Compound; Symmetry; Theory; mh* [m_0]
Lu2SrSe4; C2/m; ML-r²SCAN+rVV10; 0.7
VMnMgO4; #20; ML-r²SCAN+U; 9
VAgLi2S4; #147; ML-r2SCAN; 1.7
C12H7LaN2O7; #9; ML-r²SCAN+rVV10; 11
Ge16Sb6Te15SeS; #2; ML-r2SCAN; 0.29
Bi2Se6O21; #2; ML-r²SCAN+rVV10; 14
BrAlI2Cl2; C2/m; ML-r²SCAN+rVV10; 2.0
TaCa2N3; #36; ML-r2SCAN; 2.5
Ca4SbAsCl2; #10; ML-r²SCAN+rVV10; 0.6
PuTl2KBr6; #14; ML-r²SCAN+U+rVV10; 18
Rh2SrSe4; #171; ML-r2SCAN; 2.3
SrO4; #14; ML-r2SCAN; 5
Mg2Si3O8; #32; ML-r2SCAN; 10
FeV3Sb2(AsO4)6; C2/m; ML-r²SCAN+U; 13
Cr4Li2O13; #2; ML-r2SCAN; 14
Ca6SnSb3Au; #36; ML-r2SCAN; 0.5
AgVF6; #139; ML-r2SCAN; 2.0
KY(TiO3)2; Pnma; ML-r2SCAN; 5
C6H5ClN6; C222; ML-r²SCAN+rVV10; 8
C17H20N2S; #1; ML-r²SCAN+rVV10; 10
ZnKRbGe; #11; ML-r2SCAN; 1.5
Li2ClF; P4/nmm; ML-r2SCAN; 2.4
NbRb3Se4; #217; ML-r²SCAN+rVV10; 1.6
Al2CaBa2P4; #12; ML-r²SCAN+rVV10; 0.7
NdYAs2O8; #82; ML-r2SCAN; 4
CaPoO3; #62; ML-r2SCAN; 1.7
NiH6C7Br6O9; #9; ML-r²SCAN+rVV10; 6
Al2KPSe2; #115; ML-r²SCAN+rVV10; 0.9
Si14H17N5O; #2; ML-r²SCAN+rVV10; 4
C7H6ClNO4Po; #2; ML-r²SCAN+rVV10; 5
Rb2In2Se3; C2/m; ML-r²SCAN+rVV10; 0.8
H12O4HfTaF12; #2; ML-r²SCAN+rVV10; 27